Surrogate-model predictions for materials that may not exist

Compound & Symmetry & Method & C11 [GPa] \\
\hline
barium manganese indium oxide Ba2MnInO5 & Ccce & ML-r2SCAN+U & 184 \\
Al-Ru-Rh-Sn compound AlRuRhSn2 & I-4m2 & ML-DFT-r2SCAN & 236 \\
Bi7PSSe7 & P-6m2 & ML-r2SCAN+rVV10 & 83 \\
Y-Ir-Al compound YIr2Al9 & P6/mmm & ML-DFT-r2SCAN & 163 \\
MgO8P2Sn & P-3m1 & ML-DFT-r2SCAN & 222 \\
calcium titanium oxide Ca3TiO5 & I4/mcm & ML-DFT-r2SCAN & 165 \\
Ca3Y2Ni5Bi5 & R3m & ML-DFT-r2SCAN & 128 \\
Al4CdSb4Te & R3m & ML-r2SCAN+rVV10 & 96 \\
Al5NiSi2 & Cmme & ML-DFT-r2SCAN & 185 \\
Pr-Au-Sn compound Pr2Au5Sn & Cmcm & ML-DFT-r2SCAN & 130 \\
KSe4SiY & P21 & ML-r2SCAN+rVV10 & 59 \\
Nb-V-Ga compound NbV6Ga & Amm2 & ML-DFT-r2SCAN & 221 \\
Tc-Fe-Rh compound Tc5FeRh6 & Cmmm & ML-DFT-r2SCAN & 493 \\
BaHfPS & R3m & ML-DFT-r2SCAN & 146 \\
magnesium thorium oxide Mg6ThO8 & P4/nmm & ML-r2SCAN+U+rVV10 & 254 \\
Ba12Pd6In & Im-3 & ML-DFT-r2SCAN & 33 \\
Cd2OSe & P21/c & ML-r2SCAN+rVV10 & 87 \\
V-Zn compound V3Zn & P4/mmm & ML-DFT-r2SCAN & 211 \\
calcium gallium telluride CaGa2Te4 & Cccm & ML-r2SCAN+rVV10 & 74 \\
Ta-Co-Ag compound Ta3Co2Ag & P4/mmm & ML-DFT-r2SCAN & 287 \\
strontium europium magnesium oxide SrEu2MgO5 & Immm & ML-r2SCAN+U & 256 \\
Ti-Zn-Pt compound Ti2ZnPt & Pmmn & ML-DFT-r2SCAN & 244 \\
Ge7S3 & C2/m & ML-DFT-r2SCAN & 90 \\
zinc cobalt oxide ZnCo2O6 & P-31m & ML-DFT-r2SCAN & 340 \\
Mn2O10Si3 & P-1 & ML-r2SCAN+U & 192 \\
B2S4Sr & Cccm & ML-DFT-r2SCAN & 147 \\
MoO7P2Sr & R3m & ML-r2SCAN+U & 168 \\
Fe5Mn6Mo6N4Rh & P-3m1 & ML-DFT-r2SCAN & 348 \\
AgIn3P2Se2 & P-4m2 & ML-r2SCAN+rVV10 & 101 \\
Th-Zn-Co-Pt compound ThZn3Co3Pt21 & F-43m & ML-DFT-r2SCAN & 305 \\
Cu6GaSi & Pmm2 & ML-DFT-r2SCAN & 250 \\
Sr-Au-Ag-Al compound Sr2Au4AgAl3 & P-4m2 & ML-DFT-r2SCAN & 105 \\